A fitted model's guesses for known or invented materials (not calculations)

When Pd<sub>4</sub>Se (001) grown on YGa<sub>2</sub> (0001) is calculated with ML-r²SCAN+rVV10 (remark: this method failed a lab check), the ideal work of separation is 4.3 J m-2.
When KCl (100) grown on InGaO<sub>3</sub> (10-12) is calculated with ML-r²SCAN+rVV10 (remark: this method failed a lab check), the ideal work of separation is 0.5 J m-2.
When P63/mmc La(0001) on Pnma NiGe(001) is calculated with ML-r²SCAN+rVV10 (remark: this method failed a lab check), the ideal work of separation is 2.9 J m-2.
We ran ML-r²SCAN+rVV10 on Sm<sub>2</sub>O<sub>2</sub>Se (01-11) grown on MgO (100) (remark: this method failed a lab check) and found that its ideal work of separation is 0.7 J m-2.
We ran ML-r²SCAN+rVV10 on Li (110) grown on Ca<sub>2</sub>SnO<sub>4</sub> (010) (remark: this method failed a lab check) and found that its ideal work of separation is 2.7 J m-2.
When CoSi<sub>2</sub> (111) grown on SrNb<sub>2</sub>O<sub>6</sub> (101) is calculated with ML-r²SCAN+rVV10 (remark: this method failed a lab check), the ideal work of separation is 1.0 J m-2.
When Cu<sub>2</sub>GeTe<sub>3</sub> (010) grown on Pd<sub>2</sub>Si (11-21) is calculated with ML-r²SCAN+rVV10 (remark: this method failed a lab check), the ideal work of separation is 1.2 J m-2.
We ran ML-r²SCAN+rVV10 on hexagonal MoS<sub>2</sub> (0001) grown on SnF<sub>3</sub> (111) (remark: this method failed a lab check) and found that its ideal work of separation is 0.2 J m-2.
When MgAl<sub>2</sub>C<sub>2</sub> (0001) grown on CaGeN<sub>2</sub> (110) is calculated with ML-r²SCAN+rVV10 (remark: this method failed a lab check), the ideal work of separation is 1.7 J m-2.
We ran ML-r²SCAN+rVV10 on ZrMo<sub>2</sub> (110) grown on 4H SiC (11-20) (remark: this method failed a lab check) and found that its ideal work of separation is 4.2 J m-2.
When SiGe (110) grown on Pt<sub>3</sub>Ge<sub>2</sub> (100) is calculated with ML-r²SCAN+rVV10 (remark: this method failed a lab check), the ideal work of separation is 2.8 J m-2.
When Fm-3m SrTe(100) on Fm-3m TaN(100) is calculated with ML-r²SCAN+rVV10 (remark: this method failed a lab check), the ideal work of separation is 0.7 J m-2.
We ran ML-r²SCAN+rVV10 on Pb (100) grown on TbNiSb (110) (remark: this method failed a lab check) and found that its ideal work of separation is 1.4 J m-2.
When P63mc BeO(10-10) on Fm-3m NaH(100) is calculated with ML-r²SCAN+rVV10 (remark: this method failed a lab check), the ideal work of separation is 0.8 J m-2.
When PtTe<sub>2</sub> (0001) grown on β-MoTe<sub>2</sub> (001) is calculated with ML-r²SCAN+rVV10 (remark: this method failed a lab check), the ideal work of separation is 0.3 J m-2.
We ran ML-r²SCAN+rVV10 on Cmcm TaB(111) on P-6m2 WC(10-11), fit 3 (remark: this method failed a lab check) and found that its ideal work of separation is 5.2 J m-2.
We ran ML-r²SCAN+rVV10 on HfB<sub>12</sub> (100) grown on Ba<sub>2</sub>In<sub>2</sub>O<sub>5</sub> (100) (remark: this method failed a lab check) and found that its ideal work of separation is 3.0 J m-2.
We ran ML-r²SCAN+rVV10 on Zr<sub>3</sub>GeO<sub>8</sub> (001) grown on AlSb (110), lattice match 3 (remark: this method failed a lab check) and found that its ideal work of separation is 1.0 J m-2.
When FePd (100) grown on KNdS<sub>2</sub> (10-14) is calculated with ML-r²SCAN+rVV10 (remark: this method failed a lab check), the ideal work of separation is 1.3 J m-2.
When Bi<sub>2</sub>TeO<sub>6</sub> (010) grown on BaHfN<sub>2</sub> (001) is calculated with ML-r²SCAN+rVV10 (remark: this method failed a lab check), the ideal work of separation is 1.6 J m-2.
We ran ML-r²SCAN+rVV10 on YSe (100) grown on TiN (100) (remark: this method failed a lab check) and found that its ideal work of separation is 0.9 J m-2.
We ran ML-r²SCAN+rVV10 on W<sub>2</sub>C (010) grown on BaCu<sub>2</sub>O<sub>2</sub> (100) (remark: this method failed a lab check) and found that its ideal work of separation is 2.7 J m-2.
We ran ML-r²SCAN+rVV10 on LaS (100) grown on TiSi<sub>2</sub> (021) [Cmcm] (remark: this method failed a lab check) and found that its ideal work of separation is 1.6 J m-2.
When YAlO<sub>3</sub> (110) grown on GaAs (110) is calculated with ML-r²SCAN+rVV10 (remark: this method failed a lab check), the ideal work of separation is 1.1 J m-2.
When I4/mmm In(110) on P21/c Pb2O3(10-1) is calculated with ML-r²SCAN+rVV10 (remark: this method failed a lab check), the ideal work of separation is 1.7 J m-2.
We ran ML-r²SCAN+rVV10 on AlSb (110) grown on WS<sub>2</sub> (0001) (remark: this method failed a lab check) and found that its ideal work of separation is 0.2 J m-2.
When Pt<sub>2</sub>Ge (11-21) grown on TiS<sub>3</sub> (001) is calculated with ML-r²SCAN+rVV10 (remark: this method failed a lab check), the ideal work of separation is 0.8 J m-2.
When ZnF<sub>2</sub> (110) grown on YAlO<sub>3</sub> (100) is calculated with ML-r²SCAN+rVV10 (remark: this method failed a lab check), the ideal work of separation is 1.9 J m-2.
When Fd-3m LaMg2(111) on Fd-3m Ge(111), fit 2 is calculated with ML-r²SCAN+rVV10 (remark: this method failed a lab check), the ideal work of separation is 2.5 J m-2.
When I41/amd WB(001) on Fm-3m PbSe(100) is calculated with ML-r²SCAN+rVV10 (remark: this method failed a lab check), the ideal work of separation is 1.2 J m-2.
When R-3m LiRhO2(10-14) on I4/mmm Ca4Sb2O(001) is calculated with ML-r²SCAN+rVV10 (remark: this method failed a lab check), the ideal work of separation is 1.5 J m-2.
When SrF<sub>2</sub> (110) grown on WC (10-10) is calculated with ML-r²SCAN+rVV10 (remark: this method failed a lab check), the ideal work of separation is 0.4 J m-2.